Properties predicted by machine learning (not calculations)

- SrCa7Nb16O32 (Cm): ML-r2SCAN shifted to the HSE06 gap birefringence at long wavelengths 0.41
- BaYIrO4 (Pnma): ML-r2SCAN+U predicted least direct gap 2.25 eV
- SrAcScO4 (I4mm): ML-r2SCAN hole mass (in the ab plane) 2.81 m_e
- Nb6FeAs (Pm-3): ML-r2SCAN interband ε2 (1.5 eV) 47.6